Machine-learning estimates, not calculations

crystal & system & theory & Fermi-level-dependent binding energy at the conduction band's bottom [eV] \\
\hline
polar orthorhombic HfO2 & In on Hf's site next to interstitial Mn & ML-HSE06 & 0.05 \\